ML estimates for real and hypothetical materials:

ML-r2SCAN meta-GGA predicts that amorphous Bi12Ge23Se65 (remark: a learned potential made the glass) has an εs of 11.3. ML-r2SCAN with HSE06 band edges gives a Cs vacancy defect (Vac_Cs) in Cs3Sc(PO4)2 (P2_1) (under the most favorable growth conditions for the defect) (remark: further charges may be stable) an E_form (EF at midgap) of -0.20 eV.